## Cu3Au(111) bonded to LiYF4(101)
ML-r2SCAN+rVV10 results
remark: this method failed a lab check
work of separation: 0.42 J/m2

## Ra3Er2O5I2 (I4/mmm, no. 139), missing O atom (v_O), in the growth that favours it most
ML-r2SCAN with HSE06 band edges results
remark: further charges may be stable
formation energy for E_F in the middle of the band gap: -0.54 eV

## amorphous Si49Sc41Sr10 oxynitride with 27% N
ML-DFT-r2SCAN results
remark: a learned potential made the glass
energy of formation: -2.74 eV atom⁻¹

## SiO2-K2O-Al2O3 glass (24.5 mol% K2O and 15.4 mol% Al2O3, balance SiO2)
ML-r2SCAN+rVV10 results
remark: a learned potential made the glass
Young's modulus: 44.3 GPa

## SrSc2S4 (Pnma), at 300 K
ML-r2SCAN+rVV10 results
isotopically pure lattice thermal conductivity: 4.0 W m⁻¹ K⁻¹

## interface of Al0.75Ga0.25As0.9375Sb0.0625 with In0.625Al0.1875Ga0.1875As on a (001) InP substrate
ML-HSE06+SOC results
remark: this method failed a lab check
barrier height for electrons going from Al0.75Ga0.25As0.9375Sb0.0625 to In0.625Al0.1875Ga0.1875As: -0.60 eV

## interface of In0.5Ga0.5P with InAs0.625P0.375 on a (001) GaAs substrate
ML-HSE06+SOC results
remark: this method failed a lab check
barrier height for electrons going from In0.5Ga0.5P to InAs0.625P0.375: -0.60 eV

## I-42m Zr3GeO8(001) on Fd-3m Ge(100)
ML-r2SCAN+rVV10 results
remark: this method failed a lab check
work of separation: 0.93 J/m2

## TaNi3/c-BN(110)
ML-r2SCAN with HSE06 band edges results
remark: this method failed a lab check
n-type SBH: 3.03 eV

## Te48Sb21Ge19Se12 glass
ML-r2SCAN+rVV10 results
remark: a learned potential made the glass
Young's modulus: 21.2 GPa

## Ca4Mn2O7 (Cmce, no. 64), at 300 K
ML-r2SCAN+U results
isotopically pure lattice thermal conductivity: 2.97 W m⁻¹ K⁻¹

## yttrium nitride (Fm-3m, no. 225), native N interstitial (N_i)
ML-r2SCAN with HSE06 band edges results
remark: further charges may be stable
(0/-) thermodynamic transition level above the valence band edge: 0.85 eV